Estimated by a model fitted to DFT

Calculations on Si in interstitial configuration in the +4 charge state in zinc-blende CdTe with ML-estimated r2SCAN yield a rate-limiting migration barrier of 1.27 eV.
Calculations on interstitial Sc diffusion in GaN (P63mc) (wurtzite, charge +1) with ML-predicted r2SCAN yield a migration enthalpy of 1.8 eV.
With ML-r2SCAN, we obtain for P_i, q = -1 in zinc-blende GaSb a long-range migration barrier of 0.78 eV.
Calculations on Mn interstitial in charge state +1 in In0.5Ga0.5As, with In and Ga in alternate (001) planes (the real alloy is mostly random) with ML-predicted r2SCAN yield a migration barrier of 0.38 eV.